# Estimates from a network trained on simulations (not first-principles results)

Crystal & Functional & Remark & Electron Schottky barrier [eV] \\
\hline
WB/AlGaN$_2$ (10-10) stack & ML-r²SCAN with HSE06 band edges & this method failed a lab check & 1.75 \\
Ti5Te4 on Si(110), with segregated P & ML-r²SCAN with HSE06 band edges & this method failed a lab check & 0.36 \\
ScRh on Si(110), with segregated Er & ML-r²SCAN with HSE06 band edges & this method failed a lab check; 4f levels left out & 0.33 \\
RhSn2 on InP(001) & ML-r²SCAN with HSE06 band edges & this method failed a lab check & 0.40 \\
V$_3$Sb/GaN (10-10) stack & ML-r²SCAN with HSE06 band edges & this method failed a lab check & 0.72 \\
Y/GaN (000-1) stack & ML-r²SCAN with HSE06 band edges & this method failed a lab check & 0.38 \\
PdH/CdSe (000-1) stack & ML-r²SCAN with HSE06 band edges & this method failed a lab check & 0.05 \\
ScP/SiGe (100) stack & ML-r²SCAN with HSE06 band edges & this method failed a lab check & 0.45 \\
YIr$_2$/Ge (111) stack & ML-r²SCAN with HSE06 band edges & this method failed a lab check & 0.47 \\
Pt3Zn on O-terminated diamond(001) & ML-r²SCAN with HSE06 band edges & this method failed a lab check & 2.57 \\
Ti$_3$Rh$_5$/BP (001) stack & ML-r²SCAN with HSE06 band edges & this method failed a lab check & 1.23 \\
ZrRu/Si (111) stack & ML-r²SCAN with HSE06 band edges & this method failed a lab check & 0.34 \\
MgPd/N-terminated diamond (110) stack & ML-r²SCAN with HSE06 band edges & this method failed a lab check & 2.18 \\
VZn$_3$/Ga$_2$AsP (110) stack & ML-r²SCAN with HSE06 band edges & this method failed a lab check & 1.08 \\
PdAs$_2$/CdTe (001) stack & ML-r²SCAN with HSE06 band edges & this method failed a lab check & 0.61 \\
ScB12 on InGaP2(001) & ML-r²SCAN with HSE06 band edges & this method failed a lab check & 0.54 \\
HfRh$_3$/SiGe (110) stack & ML-r²SCAN with HSE06 band edges & this method failed a lab check & 0.74 \\
ScSi/GaN (10-10) stack & ML-r²SCAN with HSE06 band edges & this method failed a lab check & 0.92 \\
Yb$_3$Ge$_5$/AlGaN$_2$ (0001) stack & ML-r²SCAN with HSE06 band edges & this method failed a lab check & 1.62 \\
LaS/AlAs (001) stack & ML-r²SCAN with HSE06 band edges & this method failed a lab check & 1.03 \\
TiCu/GaAs (100) stack & ML-r²SCAN with HSE06 band edges & this method failed a lab check & 0.51 \\
ZrNi/Ga$_2$AsSb (001) stack & ML-r²SCAN with HSE06 band edges & this method failed a lab check & 0.01 \\
Pt$_3$Si/CdZnTe$_2$ (110) stack & ML-r²SCAN with HSE06 band edges & this method failed a lab check & 0.66 \\
RhSn$_2$/AlN (10-10) stack & ML-r²SCAN with HSE06 band edges & this method failed a lab check & 2.93 \\